# ML estimates for possibly hypothetical materials (not calculations)

Calculations on ScZr (Pmmn, No. 59) with ML-DFT-r2SCAN yield a phonon-limited resistivity at 300 K of 75 μΩ cm.

With ML-DFT-PBEsol, we obtain for K3Ga4Bi4 (C2/m, No. 12) a phonon-limited resistivity at 300 K of 135 μΩ cm.

Calculations on Pd5AgAl6 (P2/m) with ML-DFT-r2SCAN yield a phonon-limited resistivity at 300 K of 8.9 μΩ cm.

With ML-DFT-r2SCAN, we obtain for HfMn (C2/m, No. 12) a phonon-limited resistivity at 300 K of 89 μΩ cm.

With ML-DFT-r2SCAN, we obtain for Zr2Ru4SnGe (R-3m, No. 166) a phonon-limited resistivity at 300 K of 27.1 μΩ cm.

With ML-DFT-r2SCAN, we obtain for Nb2CSe2 (P-3m1, No. 164) a phonon-limited resistivity at 300 K of 74 μΩ cm.

With ML-DFT-r2SCAN, we obtain for Sm8In4GaGe6Sb (Amm2, No. 38) a phonon-limited resistivity at 300 K of 59 μΩ cm.

Calculations on CaGaGe (C2/m, No. 12) with ML-DFT-r2SCAN yield a phonon-limited resistivity at 300 K of 57 μΩ cm.

Calculations on Pd9Zn2Sb (P4/mmm, No. 123) with ML-DFT-PBEsol yield a phonon-limited resistivity at 300 K of 31.5 μΩ cm.

Calculations on Ag3Sn (Pmmn, No. 59) with ML-DFT-r2SCAN yield a phonon-limited resistivity at 300 K of 9.0 μΩ cm.

With ML-DFT-r2SCAN, we obtain for PtAu3 (Pm-3m, No. 221) a phonon-limited resistivity at 300 K of 4.46 μΩ cm.

With ML-DFT-r2SCAN, we obtain for Cs2NH2 (C2) a phonon-limited resistivity at 300 K of 43.7 μΩ cm.

With ML-DFT-r2SCAN, we obtain for Sr10LiIn6Ga4Cu (C2, No. 5) a phonon-limited resistivity at 300 K of 132 μΩ cm.

With ML-DFT-r2SCAN, we obtain for LaPd4In2 (I4/mmm, No. 139) a phonon-limited resistivity at 300 K of 18.0 μΩ cm.

With ML-DFT-r2SCAN, we obtain for Ca3Ga13Ag4PdRh5 (P3, No. 143) a phonon-limited resistivity at 300 K of 41.5 μΩ cm.

Calculations on IrPd2Al2 (Cmmm, No. 65) with ML-DFT-r2SCAN yield a phonon-limited resistivity at 300 K of 6.6 μΩ cm.